Estimated by a model fitted to DFT

Task: estimate the ML-DFT (r2SCAN) result for vacancy-mediated chlorine diffusion on the nitrogen sublattice in zincblende BN (q = +1).
Answer: migration barrier 7.42 eV

Task: estimate the ML-hybrid DFT (HSE06) result for a missing oxygen atom next to hafnium on the beryllium site in wurtzite BeO.
Answer: binding energy (positive if they attract) (Hf_Be(+1) + v_O(0) → Hf_Be–v_O(+1)) 3.35 eV

Q: What does ML-hybrid DFT (HSE06) give for a missing germanium atom next to cadmium on the germanium site in hexagonal GeO2 (remark: shallow levels aren't counted)?
A: The transition level above valence band (0/-1) is 2.5 eV.

Task: estimate the estimated hybrid DFT (HSE06) result for lanthanum on the tungsten site next to boron on the tungsten site in 2H-WS2.
Answer: binding energy (positive if they attract) (B_W(-1) + La_W(-1) → B_W–La_W(-2)) 0.97 eV

Q: What does estimated hybrid DFT (HSE06) give for fluorine on the silicon site next to boron on the carbon site in 4H-SiC?
A: The binding energy (positive if they attract) (B_C(0) + F_Si(+2) → B_C–F_Si(+2)) is 3.15 eV.

Task: estimate the ML-hybrid DFT (HSE06) result for interstitial vanadium next to a missing zinc atom in cubic ZnS.
Answer: binding energy (positive if they attract) (v_Zn(-2) + vanadium_i(+1) → v_Zn–vanadium_i(-1)) 1.91 eV

Q: What does estimated hybrid DFT (HSE06) give for interstitial oxygen next to yttrium on the gallium site in gallium nitride GaN?
A: The binding energy (positive if they attract) (Y_Ga(0) + O_i(0) → Y_Ga–O_i(0)) is 0.54 eV.

Q: What does ML-estimated DFT (r2SCAN) give for vacancy-mediated zirconium diffusion on the silicon sublattice in C54 TiSi2?
A: The migration barrier is 1.53 eV.

Task: estimate the surrogate hybrid DFT (HSE06) result for a missing oxygen atom next to iron on the hafnium site in monoclinic HfO2 (space group P2_1/c, No. 14).
Answer: binding energy (positive if they attract) (Fe_Hf(-2) + v_O(+1) → Fe_Hf–v_O(-1)) 1.23 eV

Q: What does surrogate hybrid DFT (HSE06) give for selenium on the sulfur site next to gallium on the molybdenum site in 2H-MoS2?
A: The binding energy (positive if they attract) (Fermi level at the conduction band's bottom) is -0.02 eV.

Q: What does ML-estimated hybrid DFT (HSE06) give for Sc on Cu's site next to interstitial Ni in Cu2O (space group Pn-3m)?
A: The binding energy (positive if they attract) (Fermi level at the conduction band's bottom) is 0.29 eV.

Q: What does ML-hybrid DFT (HSE06) give for interstitial beryllium next to a carbon substitutional in Ge?
A: The binding energy (positive if they attract) (C_Ge(0) + Be_i(0) → C_Ge–Be_i(0)) is 0.95 eV.

Q: What does surrogate hybrid DFT (HSE06) give for interstitial hydrogen next to magnesium on the hafnium site in monoclinic hafnium zirconium oxide HfZrO4 (space group Pc, No. 7) (ordered mixed crystal)?
A: The binding energy (positive if they attract) (Mg_Hf(-2) + H_i(-1) → Mg_Hf–H_i(-3)) is -0.03 eV.

Task: estimate the surrogate hybrid DFT (HSE06) result for gallium on the silicon site next to arsenic on the oxygen site in α-quartz SiO2 (space group P3_221, No. 154).
Answer: binding energy (positive if they attract) (As_O(+2) + Ga_Si(0) → As_O–Ga_Si(+2)) 4.32 eV

Task: estimate the surrogate hybrid DFT (HSE06) result for tantalum on the zirconium site next to arsenic on the zirconium site in m-ZrO2 (remark: shallow levels aren't counted).
Answer: transition level above valence band (-2/-3) 5.06 eV

Task: estimate the estimated hybrid DFT (HSE06) result for titanium on the silicon site next to gallium on the silicon site in sinoite (Si2N2O).
Answer: binding energy (positive if they attract) (between neutral defects) 0.23 eV